{"compound": "hexagonal Sr3Mg3Pt2Cu", "space_group": "P-62m", "method": "ML-r2SCAN", "shear modulus [GPa]": 23.8}
{"compound": "cubic Nd3Ti", "space_group": "Pm-3m", "method": "ML-r2SCAN", "shear modulus [GPa]": 19.7}
{"compound": "rhombohedral AuIn2S", "space_group": "R-3m", "method": "ML-r2SCAN+rVV10", "shear modulus [GPa]": 24.6}
{"compound": "rhombohedral Sr6Zr3Al2Ga4As12", "space_group": "R3m", "method": "ML-r2SCAN+rVV10", "shear modulus [GPa]": 40.6}
{"compound": "trigonal La2Ru12Si7", "space_group": "P3m1", "method": "ML-r2SCAN", "shear modulus [GPa]": 86}
{"compound": "tetragonal Na5WSbSe8", "space_group": "P-4", "method": "ML-r2SCAN+rVV10", "shear modulus [GPa]": 6.6}
{"compound": "monoclinic CuRh2", "space_group": "P21/c", "method": "ML-r2SCAN", "shear modulus [GPa]": 98}
{"compound": "VS2F·H2S", "space_group": "P1", "method": "ML-r2SCAN+rVV10", "shear modulus [GPa]": 10.9}
{"compound": "monoclinic La3CoNi", "space_group": "C2/m", "method": "ML-r2SCAN", "shear modulus [GPa]": 11.3}
{"compound": "monoclinic In2PN", "space_group": "Cm", "method": "ML-r2SCAN", "shear modulus [GPa]": 41.3}
{"compound": "Ba2SrCaPt4O12", "space_group": "I222", "method": "ML-r2SCAN", "shear modulus [GPa]": 43.5}
{"compound": "trigonal Sc2Cu17Sb2S10", "space_group": "P3m1", "method": "ML-r2SCAN", "shear modulus [GPa]": 27.1}
{"compound": "orthorhombic Ti3Mo", "space_group": "Immm", "method": "ML-r2SCAN", "shear modulus [GPa]": 50}
{"compound": "orthorhombic Y4N2Te3", "space_group": "Pnma", "method": "ML-r2SCAN", "shear modulus [GPa]": 29.6}
{"compound": "orthorhombic KGePO4", "space_group": "Imma", "method": "ML-r2SCAN+U", "shear modulus [GPa]": 19.8}
{"compound": "orthorhombic La4HgTe3", "space_group": "Cmmm", "method": "ML-r2SCAN+rVV10", "shear modulus [GPa]": 26.1}